Machine-learning estimates, not calculations

Compound & Symmetry & Case & Functional & Remark & Result \\
\hline
monoclinic ZrO$_2$ & P2$_1$/c, #14 & complex formed by a nickel interstitial defect and a sodium interstitial defect & ML-predicted hybrid DFT (HSE06) & shallow levels aren't counted & transition level above valence band (+3/+2) 2.08 eV \\
alpha-quartz SiO$_2$ & P3$_2$21, #154 & complex formed by cadmium replacing silicon and carbon replacing silicon & surrogate hybrid DFT (HSE06) & shallow levels aren't counted & transition level above valence band (+1/0) 0.84 eV \\